Estimated by a model fitted to DFT

* 4H-silicon carbide, P–Te complex (P(Si)–Te(Si)): surrogate HSE06 (remark: shallow levels aren't counted) transition level above valence band (+3/+2) 1.7 eV
* monoclinic zirconia, Ga–Zr complex (Ga(Zr)–Zr(i)): ML-estimated HSE06 (remark: shallow levels aren't counted) transition level above valence band (+2/+1) 3.45 eV
* bixbyite In2O3 [Ia-3], Be on In's site next to Sc on In's site: surrogate HSE06 (remark: shallow levels aren't counted) transition level above valence band (+1/0) 0.96 eV
* cubic yttrium oxide, Ge–In complex (Ge(Y)–In(Y)): ML-predicted HSE06 (remark: shallow levels aren't counted) transition level above valence band (-1/-2) 5.13 eV